Estimates for ideal, clean interfaces

ML-estimated r²SCAN+rVV10 run on hexagonal Be(0001)/cubic MgAu(110) finished: ideal work of separation = 2.22 J/m2
ML-estimated r²SCAN+rVV10 run on kagome CoSn(10-10)/trigonal Er2O2Se(0001) (remark: this method failed a lab check: work of separation) finished: ideal work of separation = 1.15 J/m2